Estimates for ideal, clean interfaces

| Compound | Theory | Remark | Work of separation [J/m²] |
|---|---|---|---|
| hexagonal MgB₂(101̄1)/cubic Nb(111) interface | ML-r²SCAN+rVV10 | - | 3.45 |
| cubic PrCd(111)/cubic LaMg₂(111) interface | ML-r²SCAN+rVV10 | - | 1.75 |
| cubic SiGe(110)/monoclinic ZrSe₃(001) interface | ML-r²SCAN+rVV10 | - | 0.5 |
| tetragonal MoB(001)/rhombohedral TlBiS₂(101̄1) interface | ML-r²SCAN+rVV10 | this method failed a lab check: work of separation | 1.09 |
| Pm-3m RuAl(110) on P63/mmc LiNbO2(0001) | ML-r²SCAN+rVV10 | this method failed a lab check: work of separation | 1.04 |
| cubic FeSi(100)/TiO₂(110) [P4₂/mnm] interface | ML-r²SCAN+rVV10 | - | 1.44 |
| cubic Mo₃Al₂C(100)/tetragonal Sr₂Nb₅O₉(001) interface | ML-r²SCAN+rVV10 | - | 2.44 |
| tetragonal Pt₂Si(100)/cubic Ta(100) interface | ML-r²SCAN+rVV10 | - | 4.52 |